Machine-learning estimates for materials that may not exist

Fe1 K2 S2 [P212121, no. 19] / ML-r2SCAN meta-GGA / largest phonon frequency in the Brillouin zone 352 cm⁻¹
Ag1 B2 Cu9 Rh3 Sc3 [C2/m, no. 12] / ML-r2SCAN meta-GGA / ⟨ε_2^inter⟩ (800–2500 nm) 39.4
K4 Np1 O5 [P-1, no. 2] / ML-r²SCAN + SOC / linear spin-splitting coefficient of the conduction band 0.0000 eV Å
Ti3Ag3Pd4AuC [P-1] / ML-r2SCAN meta-GGA / hyperbolic window width 0.000 eV